In place of calculations or measurements, all entries below give a machine-learned model's estimate of what the named method would yield. Some random noise has been added.

Result for a single Ru interstitial next to the Au_i defect in Ge, ML-predicted HSE06 level, binding energy (drop in energy from two distant neutral defects to one neutral pair): about 1.2 eV.
As for a defect pair in SiGe with one Ni atom in an interstitial position next to the As-on-Ge substitution (remark: all defects neutral), the binding energy with ML-predicted HSE06 comes out at about 0.5 eV.
The ML-predicted HSE06 prediction for the pairing energy (isolated neutral defects minus neutral pair, positive if bound) of the Cu_i defect and a single Au atom replacing Ge on neighbouring sites in SiGe, ordered as zinc blende (the real alloy is random) is 1.2 eV.
Using ML-predicted HSE06, we find that the pair binding energy (neutral charge states, negative if unbound) for the first-neighbour pair formed by the Se-on-Ge substitution and Se on the Ge sublattice in Ge (Fd-3m) is about 1.6 eV.
In ML-predicted HSE06, the defect-defect binding energy associated with the nearest-neighbour pair of substitutional Mn on the Ge site and the Ag_i defect in SiGe, ordered as zinc blende (the real alloy is random) (remark: all defects neutral) is about 2.0 eV.
Estimated binding energy (energy released when two neutral defects form a neutral pair) for Cr at a site normally held by Si with substitutional Fe on the Si site as its nearest neighbour in SiGe, ordered as zinc blende (the real alloy is random) (ML-predicted HSE06): 0.47 eV.
Going by ML-predicted HSE06, the binding energy (neutral pair relative to its separate neutral parts, positive if bound) for the nearest-neighbour pair of Co at a site normally held by Si and a single Ge vacancy in SiGe, ordered as zinc blende (the real alloy is random) should be 1.9 eV.
Going by ML-predicted HSE06, the binding energy (separated minus paired, all defects neutral) for a pair of adjacent defects in Si comprising a single vanadium atom replacing Si and Pd at an interstitial site should be 1.4 eV.
